Surrogate-model predictions

[ML-estimated r2SCAN+rVV10] Pm-3m MgPd(110) on Fm-3m Ar(110) (remark: this method failed a lab check: work of separation): work of separation = 0.17 J/m²
[ML-estimated r2SCAN+rVV10] I4/mmm K2MgH4(001) on I-42d ZnGeAs2(100): work of separation = 0.66 J/m²
[ML-estimated r2SCAN+rVV10] tetragonal TaAs(103) with a hexagonal HfB2(11-20) overlayer: work of separation = 2.53 J/m²
[ML-estimated r2SCAN+rVV10] TiSi2(021) (Cmcm) with a B2 TbMg(110) overlayer: work of separation = 2.47 J/m²
[ML-estimated r2SCAN+rVV10] trirutile Bi2MgO6(100) with a Ruddlesden-Popper Ba2ZrS4(001) overlayer: work of separation = 1.68 J/m²
[ML-estimated r2SCAN+rVV10] hexagonal ZrB2(11-20) with a trigonal Ta2C(01-11) overlayer: work of separation = 4.52 J/m²
[ML-estimated r2SCAN+rVV10] scheelite-type SrZnF4(001) with a kesterite Cu2ZnSnS4(001) overlayer: work of separation = 0.78 J/m²
[ML-estimated r2SCAN+rVV10] I-42d CuInTe2(110) on Fm-3m Mg2Si(110): work of separation = 1.38 J/m²
[ML-estimated r2SCAN+rVV10] rhombohedral Sr2NBr(10-14) with an α-Ti3AlC2(0001) overlayer (remark: this method failed a lab check: work of separation): work of separation = 0.89 J/m²
[ML-estimated r2SCAN+rVV10] CsCl-type SmRh(110) with a hexagonal Pd2Si(10-10) overlayer: work of separation = 2.96 J/m²
[ML-estimated r2SCAN+rVV10] orthorhombic La3TaO7(001) with a fcc Rh(110) overlayer (remark: this method failed a lab check: work of separation): work of separation = 2.18 J/m²
[ML-estimated r2SCAN+rVV10] tetragonal Ta4N5(100) with a cubic Ir(111) overlayer: work of separation = 3.82 J/m²
[ML-estimated r2SCAN+rVV10] monoclinic CuAl(001) with a rhombohedral Pt3Te4(0001) overlayer: work of separation = 1.19 J/m²
[ML-estimated r2SCAN+rVV10] I41/amd WB(001) on P4/nmm PrOI(001) (remark: this method failed a lab check: work of separation): work of separation = 0.27 J/m²
[ML-estimated r2SCAN+rVV10] tetragonal Sm2O2Te(101) with an orthorhombic Nb5B6(010) overlayer (remark: this method failed a lab check: work of separation): work of separation = 2.14 J/m²
[ML-estimated r2SCAN+rVV10] hexagonal Al5C3N(0001) with a rhombohedral Bi2Te2S(0001) overlayer: work of separation = 0.37 J/m²
[ML-estimated r2SCAN+rVV10] V(110)/BaF2(111) (remark: this method failed a lab check: a work of adhesion's change between two substrates): work of separation = 0.84 J/m²
[ML-estimated r2SCAN+rVV10] CuAu(101)/Nb-terminated Nb2AlC(0001) (remark: this method has passed no lab check, and failed one on pairs that react): work of separation = 4.01 J/m²
[ML-estimated r2SCAN+rVV10] monoclinic Hf2Te(001) with a cubic Sc3InN(110) overlayer: work of separation = 1.38 J/m²
[ML-estimated r2SCAN+rVV10] cubic SrTiO3(100) with an orthorhombic FeP2(101) overlayer: work of separation = 1.8 J/m²
[ML-estimated r2SCAN+rVV10] tetragonal WO3(001) with a monoclinic TaTe2(20-1) overlayer (remark: this method failed a lab check: work of separation): work of separation = 0.24 J/m²
[ML-estimated r2SCAN+rVV10] hexagonal BaAgP(0001) with an orthorhombic La3TaO7(110) overlayer: work of separation = 1.9 J/m²
[ML-estimated r2SCAN+rVV10] AlB2-type ThNi2(0001) with a cubic ZrIr3(111) overlayer: work of separation = 4.38 J/m²
[ML-estimated r2SCAN+rVV10] hexagonal Na3Sb(0001) with a hexagonal Pt2B(0001) overlayer (remark: this method failed a lab check: work of separation): work of separation = 1.61 J/m²
[ML-estimated r2SCAN+rVV10] fluorite CaF2(111) with a body-centered tetragonal In(001) overlayer (remark: this method failed a lab check: work of separation): work of separation = 0.28 J/m²
[ML-estimated r2SCAN+rVV10] C2/m TaSb2(001) on Pnnm CuSe2(001): work of separation = 2.76 J/m²
[ML-estimated r2SCAN+rVV10] orthorhombic LaGaO3(100) with a cubic ZnS(110) overlayer: work of separation = 1.35 J/m²
[ML-estimated r2SCAN+rVV10] monoclinic Nb2O5(100) with a hexagonal Pd2Si(11-21) overlayer (remark: this method failed a lab check: work of separation): work of separation = 1.27 J/m²
[ML-estimated r2SCAN+rVV10] orthorhombic Zr2Se(010) with a monoclinic TaTe2(20-1) overlayer: work of separation = 1.8 J/m²
[ML-estimated r2SCAN+rVV10] TaN(11-20) (P-62m) with a cubic HfN(100) overlayer: work of separation = 3.21 J/m²
[ML-estimated r2SCAN+rVV10] SiO2(100) (P4_12_12) with a rhombohedral Sr2NBr(10-14) overlayer: work of separation = 2.18 J/m²
[ML-estimated r2SCAN+rVV10] olivine-type Ca2GeO4(100) with a rutile RuO2(101) overlayer (remark: this method failed a lab check: work of separation): work of separation = 0.69 J/m²